All results below come from a machine-learned surrogate that estimates what the named method would give; none is a calculation or measurement. Some random noise has been added.

As for a single Re atom replacing Ge and a single Ca atom replacing Ge on neighbouring sites in Ge, the defect-pair binding energy (all species neutral, positive for attraction) with estimated HSE06 comes out at 1.6 eV.
For reference, the estimated HSE06 neutral complex binding energy for W occupying one Si site and the B-on-Si substitution on neighbouring sites in SiGe is about 0.2 eV.
Checked the estimated HSE06 neutral-pair binding energy for the S-on-Ge substitution as a nearest neighbour of Sn occupying one Si site in SiGe, ordered as zinc blende (the real alloy is random) and got 0.45 eV.
Within the estimated HSE06 approximation, the interstitial-to-cluster binding energy for the complex formed when a single Hf interstitial joins the dopant-decorated vacancy C2V in germanium (remark: all defects neutral) takes the value about 5.9 eV.
Here the pair dissociation energy (energy needed to split the neutral pair into isolated neutral defects) for the 1NN complex of substitutional La on the Si site with one Pt atom in place of a host Si atom in Si is given by estimated HSE06 as 1.7 eV.
The interstitial trapping energy that estimated HSE06 assigns to interstitial Ta held at a vacancy decorated with four Sb on adjacent substitutional sites in Ge (Fd-3m) (remark: all defects neutral) is about 1.72 eV.
When a single F interstitial added to a monovacancy with three In substituted in its first shell in Ge (Fd-3m) (remark: all defects neutral) is treated with estimated HSE06, the interstitial trapping energy is 2.1 eV.
The estimated HSE06 neutral-interstitial binding energy for a single Mo interstitial held at a cluster of one Sb substituted next to a vacancy in Si is about 2.9 eV.
The value we adopt for the estimated HSE06 capture energy (drop in energy on adding one neutral interstitial to the neutral cluster) of the complex formed when an interstitial Ni atom joins the dopant-decorated vacancy Sn4V in silicon is about 1.60 eV.
The estimated HSE06 binding energy (energy released when two neutral defects form a neutral pair) for one Ru atom in an interstitial position adjacent to the N_i defect in germanium is 1.85 eV.
For the defect binding energy (pair and separate parts all uncharged, positive means bound) for the first-neighbour pair formed by substitutional Co on the Si site and the Y-on-Si substitution in Si (Fd-3m), the estimated HSE06 value is about 1.7 eV.
The defect binding energy (pair and separate parts all uncharged, positive means bound) that estimated HSE06 assigns to substitutional Co on the Si site and the C interstitial side by side in SiGe, ordered as zinc blende (the real alloy is random) is 2.1 eV.
The estimated HSE06 functional places the neutral-interstitial binding energy for an extra Hf atom between lattice sites attached to a complex of one vacancy and two Bi on adjoining lattice sites in Si at 2.29 eV.
Within the estimated HSE06 approximation, the binding energy (neutral pair relative to its separate neutral parts, positive if bound) for a pair of adjacent defects in SiGe comprising substitutional Sb on the Ge site and Ag at a site normally held by Si takes the value about 1.05 eV.
For substitutional Nb on the Si site adjacent to O on the Si sublattice in silicon, the neutral binding energy (referenced to the two isolated neutral defects, positive if pairing is favoured) at the estimated HSE06 level of theory is 1.9 eV.
